Estimates, from a fitted model

# ML-estimated fundamental gap [eV]; ML-estimated formation enthalpy per atom [eV/at.]; ML-estimated Debye temperature [K]
Tl4HgPbI8: 2.18 -0.58 92.7
Cs3Sb0.25As0.75: 0.99 -0.51 107
Cd2SmInTe5: 1.12 -0.78 166
CrSi0.8Ge0.2Se3: 1.01 -0.62 262
NaGd(SbS3)2: 1.52 -0.95 228
Pb0.04Ba1.96Zn0.2B2S5.2: 3.12 -1.41 237
KScSe2: 2.43 -1.84 277
CeCsZnO3 (space group Cmcm): 3.21 -2.63 262
monoclinic K2TiGe6O15 (space group Cc, no. 9): 3.80 -2.16 444
Cu0.42Ag0.58In5S8: 1.50 -0.68 248
orthorhombic K2Li5B7O14 (space group Ama2, no. 40): 6.84 -2.63 507
Bi2Te1.16Se1.84: 0.24 -0.23 173
Ca0.99Zn0.01S: 4.57 -2.46 435
Li3NbSe4: 2.66 -1.12 169
CsSnCO3F: 4.05 -1.95 224
K2Sn2Se5: 1.91 -0.81 154
CeSi6As4PtAu2: 0.45 -0.39 290
Al0.04B0.96As: 1.82 -0.15 636
CdBa4Te5: 2.38 -1.68 162
B0.8Cu0.2I: 2.74 -0.06 153
NaAl0.7Te1.3O6: 3.67 -1.77 500
ordered Al0.125Ga0.875Sb: 0.86 -0.23 273
MgGe0.97Si0.03P2: 2.08 -0.40 399
Dy3.5Lu0.5Te3S4: 1.32 -1.90 214